Values estimated by a neural network for real and hypothetical materials (not first-principles results)

Q: What does ML-r2SCAN with HSE06 band edges give for Si(110) contacted by LaPd₅, with Sn segregated at the interface (remark: this method failed a lab check)?
A: The n-type Schottky barrier height is 0.6 eV.

Task: estimate the ML-r2SCAN result for ZnS(110) contacted by HfSi₂.
Answer: interfacial energy 0.2 J/m^2

Q: What does ML-HSE06 + SOC give for InGaP (In content 12.5%)/InAlP (In content 6.25%), coherently strained to (001)-oriented Al₀.₁₂₅Ga₀.₈₇₅P (remark: this method failed a lab check)?
A: The VBM of In₀.₁₂₅Ga₀.₈₇₅P relative to In₀.₀₆₂₅Al₀.₉₃₇₅P is 0.6 eV.

Q: What does ML-r2SCAN give for the dilute limit of Sn doping in cubic Ir (Fm-3m, No. 225)?
A: The enthalpy of solution from the pure element is 0.6 eV.

Task: estimate the ML-r2SCAN+rVV10 with HSE06 band edges result for an O(Se) center in monoclinic In₆Se₇ (P2₁/m, No. 11) (in the growth limit that most favours this defect) (remark: further charges may be stable).
Answer: formation energy with the Fermi level at midgap 0.9 eV

Q: What does ML-r2SCAN+rVV10 give for ML TiS₃ in contact with MoSi₂(110)?
A: The unrelaxed work of adhesion is 1.7 J/m^2.

Q: What does ML-r2SCAN give for Ag/Y site exchange in tetragonal Y₂Cu₃AgGe₄ (P-4m2, No. 115) (charge: 0)?
A: The energy required to interchange two atoms on nearby lattice sites is 2.0 eV.

Task: estimate the ML-r2SCAN result for LuTi7C8 (Fm-3m).
Answer: E_form -0.8 eV atom⁻¹

Task: estimate the ML-r2SCAN+rVV10 result for amorphous Zr65Si26Nb9 oxide (remark: a learned potential made the glass).
Answer: gravimetric density 4.6 g/cc

Task: estimate the ML-r2SCAN+U result for the (11-23) face of rhombohedral TiMn₄Ge₃O₁₂ (R3c, No. 161).
Answer: IP 5.5 eV

Task: estimate the ML-r2SCAN+rVV10 result for I4/mmm ZrH2(101) on Pnma Sr3SiO(010) (remark: this method failed a lab check).
Answer: work of separation 1.0 J/m^2

Q: What does ML-r2SCAN give for a neutral V(In) center in monoclinic La₆Rh₂In (C2/m, No. 12) (indium chemical potential at its upper limit)?
A: The E_form is 1.9 eV.

Task: estimate the ML-r2SCAN+rVV10 result for Li₂Te(111) on top of PbF₂(110) (remark: this method failed a lab check).
Answer: work of separation 0.7 J/m^2

Task: estimate the ML-r2SCAN+U result for orthorhombic Mn₂(HNbSe₃)F₂ (Pnma, No. 62).
Answer: electron band mass 3 m₀

Task: estimate the ML model of a learned potential result for melt-quenched amorphous Si–Y–Mg–O (24.1 at.% Si, 7.9 at.% Y, 4 at.% Mg and 64 at.% O).
Answer: specific mass 3.0 g/cc

Q: What does ML-r2SCAN give for rhombohedral Cr₂Sn₄Mo₁₄AsPd₄N₇ (R-3m, No. 166)?
A: The G is 85 GPa.

Task: estimate the ML-r2SCAN result for Ti solute in Cu at 700 K.
Answer: grain boundary segregation free energy -0.4 eV

Task: estimate the ML-r2SCAN+U result for Mn4Zn3CoAu8O24 (P4bm).
Answer: compression modulus 172 GPa

Task: estimate the ML-HSE06 with spin-orbit coupling where it matters, over all directions result for tetragonal ZnIn₂SnP₄ (I-42m, No. 121).
Answer: electron band mass 0.11 m₀

Q: What does ML-r2SCAN+rVV10 give for orthorhombic Cd₃TeS₂ (Fdd2, No. 43)?
A: The predicted E_g is 1.2 eV.

Q: What does ML-HSE06 + SOC give for In0.5625Ga0.4375As/GaAs on InP(001) (remark: this method failed a lab check)?
A: The CBM of GaAs relative to In₀.₅₆₂₅Ga₀.₄₃₇₅As is 0.2 eV.

Task: estimate the ML-r2SCAN+rVV10 result for bilayer ThSiTe (remark: this method failed a lab check).
Answer: work of separation 0.36 J/m^2

Q: What does ML-r2SCAN+rVV10 give for a neutral V(Sb) center in orthorhombic GdSbSe₃ (Pnma, No. 62) (antimony chemical potential at its upper limit)?
A: The E_form is 2.4 eV.

Q: What does ML-r2SCAN+rVV10 with HSE06 band edges give for a Cr(100)/TaVO₅(100) Schottky contact (remark: this method failed a lab check)?
A: The n-type Schottky barrier height is 0.2 eV.